Estimates from a network trained on simulations for materials that may not exist (not first-principles results).

Calculations on ZnTe(3-2-12) (R-3) with ML-r2SCAN+rVV10 yield an ionization energy of 5.46 eV.